Surrogate-model predictions

- trigonal NiTe2(0001) on top of orthorhombic Ni2Si(001): ML-estimated r2SCAN+rVV10 W_sep 1.62 J/m^2
- orthorhombic Mo2C(010) on top of cubic LuPd(110): ML-estimated r2SCAN+rVV10 W_sep 3.38 J/m^2
- orthorhombic RuB2(001) on top of cubic DyH2(111): ML-estimated r2SCAN+rVV10 W_sep 2.72 J/m^2
- Cmcm CrB(111) on Pnma BaBr2(101): ML-estimated r2SCAN+rVV10 (remark: this method failed a lab check: work of separation) W_sep 0.5 J/m^2
- tetragonal YB4(100) on top of cubic V3Sb(111): ML-estimated r2SCAN+rVV10 W_sep 3.12 J/m^2
- tetragonal NaMgAs(001) on top of tetragonal Ag2BaGeS4(001): ML-estimated r2SCAN+rVV10 W_sep 0.46 J/m^2
- cubic ThTe(111) on top of cubic YPtSb(100): ML-estimated r2SCAN+rVV10 (remark: this method failed a lab check: work of separation) W_sep 2.11 J/m^2
- rhombohedral PtCoO2(0001) on top of orthorhombic TaIrTe4(001): ML-estimated r2SCAN+rVV10 W_sep 2.64 J/m^2
- hexagonal PtSn(10-11) on top of cubic HfN(100): ML-estimated r2SCAN+rVV10 W_sep 2.58 J/m^2
- orthorhombic Nb2B3(010) on top of orthorhombic CoB(001): ML-estimated r2SCAN+rVV10 W_sep 4.73 J/m^2
- C2/m CoGe(100) on R-3c Cr2O3(10-11): ML-estimated r2SCAN+rVV10 (remark: this method failed a lab check: work of separation) W_sep 1.92 J/m^2
- Fm-3m Li2S(110) on Fm-3m CrN(100): ML-estimated r2SCAN+rVV10 W_sep 1.01 J/m^2
- In(101) on WSi2(101) (molybdenum disilicide structure): ML-estimated r2SCAN+rVV10 (remark: this method has passed no lab check, and failed one on pairs that react) W_sep 1.71 J/m^2
- V2C(111) with a Ta(110) overlayer: ML-estimated r2SCAN+rVV10 (remark: this method has passed no lab check, and failed one on pairs that react) W_sep 4.5 J/m^2
- P6/mmm MgB2(10-11) on P63/mmc Ti(10-11): ML-estimated r2SCAN+rVV10 W_sep 4.14 J/m^2
- I4/mcm W2B(101) on I4/m Nb5Se4(110): ML-estimated r2SCAN+rVV10 W_sep 2.49 J/m^2
- cubic Au(111) on top of tetragonal V3S(110): ML-estimated r2SCAN+rVV10 W_sep 2.43 J/m^2
- 4H-structured SiC(10−10) with a Pt3Sn(111) overlayer: ML-estimated r2SCAN+rVV10 (remark: this method failed its lab check) W_sep 3.42 J/m^2
- orthorhombic YSi(001) on top of orthorhombic NiGe(101): ML-estimated r2SCAN+rVV10 W_sep 2.46 J/m^2
- cubic ZrIr3(111) on top of TiO2(101) [P42/mnm]: ML-estimated r2SCAN+rVV10 (remark: this method failed a lab check: work of separation) W_sep 2.09 J/m^2
- hexagonal NbSe2(0001) on top of hexagonal Sr(0001): ML-estimated r2SCAN+rVV10 W_sep 2.18 J/m^2
- CuZn(110) on BaSO4(100) (baryte structure): ML-estimated r2SCAN+rVV10 (remark: this method failed a lab check: a work of adhesion's change between two substrates) W_sep 0.51 J/m^2
- LiGaO2(100) with a Fe(110) overlayer: ML-estimated r2SCAN+rVV10 (remark: this method failed a lab check: a work of adhesion's change between two substrates) W_sep 2.04 J/m^2
- tetragonal V3B2(110) on top of cubic LiAlSi(110): ML-estimated r2SCAN+rVV10 (remark: this method failed a lab check: work of separation) W_sep 3.43 J/m^2
- tetragonal In(001) on top of monoclinic Ba3P14(010): ML-estimated r2SCAN+rVV10 (remark: this method failed a lab check: work of separation) W_sep 0.51 J/m^2
- P63/mmc ScTe(10-13) on P63/mmc Re(0001): ML-estimated r2SCAN+rVV10 W_sep 2.67 J/m^2
- P21/c MoO2(10-1) on R-3c Zr3O(0001): ML-estimated r2SCAN+rVV10 W_sep 4.02 J/m^2
- hexagonal ZrTe(10-10) on top of hexagonal Tl(10-10): ML-estimated r2SCAN+rVV10 W_sep 0.63 J/m^2
- P63/mmc Ti2AlN(0001) on P4/mmm TiAl(101): ML-estimated r2SCAN+rVV10 W_sep 4.21 J/m^2
- hexagonal WC(10-10) on top of tetragonal LaCuOSe(101): ML-estimated r2SCAN+rVV10 (remark: this method failed a lab check: work of separation) W_sep 0.99 J/m^2
- hexagonal Re(10-10) on top of orthorhombic Cu2CdSiSe4(010): ML-estimated r2SCAN+rVV10 (remark: this method failed a lab check: work of separation) W_sep 1.71 J/m^2
- cubic SmRh(100) on top of hexagonal Nb3Se4(10-10): ML-estimated r2SCAN+rVV10 W_sep 2.46 J/m^2